ML estimates for possibly hypothetical materials (not first-principles results).

## fcc Pt, dilute-limit Ge incorporation
ML-r2SCAN results
dissolution energy from the elemental solute: -0.72 eV

## YZrNi$_{2}$Hg$_{2}$ (P4/mmm)
ML-r2SCAN results
formation energy per atom: -0.32 eV/atom

## Cs6Np3MnAs2O18 (P3)
ML-r2SCAN results
electron effective mass m*: 18.4 m0

## In$_{2}$SiGe$_{2}$ (Pnma)
ML-r2SCAN results
shear modulus μ: 30.3 GPa

## Sc$_{12}$Zn$_{4}$TeN (Fm-3m), neutral vacant Zn site, Zn-rich chemical potentials
ML-r2SCAN results
E$_{f}$: 2.39 eV

## amorphous Si67Mg33 oxynitride with 82% N
ML-r2SCAN results
remark: a learned potential made the glass
static dielectric constant ε$_{0}$: 9.5

## amorphous Se$_{56}$As$_{25}$Ge$_{19}$
ML-r²SCAN with HSE06's shift results
remark: a learned potential made the glass; this method failed a lab check
estimated optical gap E$_{opt}$ from Tauc extrapolation: 1.52 eV

## Ti$_{3}$AsTe$_{3}$ (P6$_{3}$/m)
ML-r2SCAN results
bare plasma frequency ω$_{pl}$: 1.55 eV

## Si(111) contacted by Zr$_{5}$Te$_{4}$, with Ti segregation
ML-r²SCAN with HSE06 band edges results
remark: this method failed a lab check
n-type Schottky barrier: 0.33 eV

## crystalline HfNbC$_{2}$ on a HfO$_{2}$ substrate
ML-r2SCAN results
remark: a learned potential made the glass
unrelaxed W$_{sep}$: 1.90 J/m2

## Pd$_{2}$AgTe (Fm-3m), neutral vacant Te site, Te-rich chemical potentials
ML-r2SCAN results
E$_{f}$: 1.16 eV

## amorphous Te$_{78}$Ga$_{10}$Se$_{9}$As$_{3}$
an ML model of a learned potential results
density: 5.53 g/cc

## monolayer ZrS2 on Ta2Se
ML-r²SCAN+rVV10 with HSE06 band edges results
remark: this method failed a lab check
n-type Schottky barrier: 0.26 eV

## α-Ga$_{2}$O$_{3}$(0001) contacted by In
ML-r²SCAN with HSE06 band edges results
remark: this method failed a lab check
n-type Schottky barrier: 1.30 eV

## IrP$_{3}$ (Im-3), B-for-P substitution
ML-r²SCAN with HSE06 band edges results
remark: further charges may be stable
(+1/0) thermodynamic transition level above the valence band edge: 0.01 eV

## Mg$_{2}$V$_{2}$O$_{7}$ (C2/m)
ML-r2SCAN results
high-frequency relative permittivity: 4.11

## LiCuGaAlS4 (I-4)
ML-r2SCAN results
high-frequency relative permittivity: 5.41

## CeCa$_{2}$Al$_{9}$ (R-3m)
ML-r2SCAN results
estimated energy band gap: 0.00 eV

## Tb$_{2}$Ti$_{2}$O$_{7}$ (Cmc2$_{1}$)
ML-r2SCAN results
electron effective mass m*: 2.9 m0

## MgTaAl$_{2}$ (Fm-3m)
ML-r2SCAN results
estimated energy band gap: 0.00 eV

## Rb$_{2}$Sn$_{2}$(NH$_{3}$) (P2$_{1}$/c)
ML-r²SCAN+rVV10 results
m$_{h}$: 0.91 m0

## La$_{4}$Bi$_{2}$Pd$_{3}$S$_{15}$ (Pnma)
ML-HSE06 results
estimated energy band gap: 1.16 eV

## amorphous Hf72Zr22Al6 oxide
ML-r²SCAN+rVV10 results
remark: a learned potential made the glass
ΔE$_{form}$: -3.69 eV/atom

## Y$_{2}$Sc$_{6}$Ni$_{3}$Ag$_{12}$Pt (Cmm2)
ML-r2SCAN results
plasma energy ħω_p (r2SCAN): 3.27 eV

## Na2ZnH4 (Pnma)
ML-r2SCAN results
electron effective mass m*: 0.62 m0

## Li$_{3}$NbS$_{4}$ (P-43m), neutral vacant Li site, Li-rich chemical potentials
ML-r2SCAN results
E$_{f}$: 3.79 eV

## P-3m1 HfS2(0001) on P-3m1 SnSe2(0001)
ML-r²SCAN+rVV10 with HSE06 band edges results
valence band offset (HfS$_{2}$ relative to SnSe$_{2}$): -0.38 eV

## amorphous Ge27Sb7S43Se23
an ML model of a learned potential results
density: 3.27 g/cc

## SiO$_{2}$/HfO$_{2}$ (amorphous, oxide dipole layer with Ti/Tc = 75/25)
ML-r2SCAN results
remark: a learned potential made the glass; this method failed a lab check; the HfO2 is largely crystalline
threshold-voltage change (ΔV$_{TH}$): -0.243 V

## P-4m2 InGaP2(100) [zincblende (110)] on R-3m SrCN2(01-12)
ML-r²SCAN+rVV10 with HSE06 band edges results
valence band offset (InGaP$_{2}$ relative to SrCN$_{2}$): 1.80 eV

## CdZnTe$_{2}$(001) contacted by ErAu
ML-r²SCAN with HSE06 band edges results
remark: this method failed a lab check; 4f levels left out
n-type Schottky barrier: 0.33 eV

## Na$_{2}$Cu$_{3}$Ag$_{2}$AsS$_{6}$ (P-1)
ML-GW (G0W0 from r²SCAN) results
estimated energy band gap: 1.36 eV